Estimates for ideal, clean interfaces

Calculations on TiAl$_3$(112) (I4/mmm) deposited on Mo$_2$B(101) (I4/mcm) with ML-estimated r²SCAN+rVV10 yield a work of separation per unit area of 3.9 J/m^2. Calculations on Fd-3m LiGa(100) on Pnnm RuSb2(010) with ML-estimated r²SCAN+rVV10 (remark: this method failed a lab check: work of separation) yield a work of separation per unit area of 1.53 J/m^2. Calculations on VTc(111) (Pm-3m) deposited on Zr$_3$GeO$_8$(001) (I-42m) with ML-estimated r²SCAN+rVV10 (remark: this method failed a lab check: work of separation) yield a work of separation per unit area of 2.52 J/m^2. Calculations on Pm-3m HfRu(110) on P63/mmc Co(0001) with ML-estimated r²SCAN+rVV10 yield a work of separation per unit area of 4.24 J/m^2. Calculations on K$_2$UO$_4$(001) (I4/mmm) deposited on Cu$_2$ZnGeTe$_4$(001) (I-4) with ML-estimated r²SCAN+rVV10 yield a work of separation per unit area of 0.6 J/m^2. With ML-estimated r²SCAN+rVV10, we obtain for Ti$_2$O(01-11) (P-3m1) deposited on MgBe$_2$N$_2$(10-11) (P-3m1) (remark: this method failed a lab check: work of separation) a work of separation per unit area of 2.63 J/m^2. With ML-estimated r²SCAN+rVV10, we obtain for BiAlO$_3$(11-20) (R3c) deposited on CdSe(110) (F-43m) a work of separation per unit area of 0.79 J/m^2. Calculations on CoGa(110) (Pm-3m) deposited on FePt(001) (P4/mmm) with ML-estimated r²SCAN+rVV10 yield a work of separation per unit area of 4.15 J/m^2.